1. silicon-tellurium-selenium glass (21 at.% Si, 7 at.% Te and 72 at.% Se): an ML model of a learned potential mass density (ρ) 3.59 g/cm^3
2. Ru alloyed with In (T = 850 K): ML-DFT-r2SCAN grain boundary segregation free energy -0.72 eV
3. cubic ReAlLaBaO6 (space group P-43m): ML-DFT-HSE06 E_f -2.73 eV/atom
4. Na3Co2MoPt7 (space group Fmmm): ML-PBEsol+SOC room-temperature resistivity 32.3 μΩ·cm
5. rhombohedral ordered Ge0.125Si0.875P (space group R3m), neutral missing silicon atom, μ_Si at the Si-rich limit: ML-DFT-r2SCAN E_form 2.17 eV
6. NaMgCl3 (space group P4/mbm): ML-DFT-r2SCAN bulk modulus K 37.5 GPa
7. (110) orthorhombic SnBa2P4 surface (space group Ama2), from the bulk band edges: ML-r²SCAN+rVV10 IP 4.02 eV
8. AsSc2I3 (space group I4/mmm): ML-r²SCAN+rVV10 hole effective mass 0.50 mₑ
9. Na2BiScS4 (space group P2/m): ML-DFT-HSE06 estimated band gap 2.47 eV
10. orthorhombic Pt4Co2Al8TmLa (space group Pbam): ML-DFT-r2SCAN plasma energy ħω_p 3.21 eV
11. Fm-3m Ag(111) on F-43m GaN(100): ML-r²SCAN+rVV10 with HSE06 band edges (remark: this method failed a lab check) Schottky barrier Φ_n 1.12 eV
12. orthorhombic Zn3Pd4Ba2 (space group Cmce): ML-DFT-r2SCAN plasma energy ħω_p 2.88 eV
13. Cs3MnF7 (space group P4/mbm), (211) surface, from the bulk band edges: ML-r²SCAN+U IP 6.59 eV
14. cubic FeCu3 (space group Pm-3n), Fe_Cu–Cu_Fe double antisite, charge: 0: ML-DFT-r2SCAN E_f (close antisite pair) 0.24 eV
15. 3C-SiC/a-Hf0.8Mg0.2O1.8 interface: ML-r²SCAN with hybrid band edges (remark: a learned potential made the glass; this method failed a lab check) conduction-band offset ΔE_c (Hf0.8Mg0.2O1.8 minus 3C-SiC) 2.61 eV
16. Pd(111)/cubic TaN(100) interface, coincidence cell 2: ML-r²SCAN+rVV10 (remark: this method failed a lab check) work of separation 3.53 J m⁻²